Neural-network predictions for real and hypothetical materials.

With ML-r2SCAN+U, we obtain for Ag2IrO6Ti3 (P212121, no. 19) a heat of formation of -2.2 eV/atom.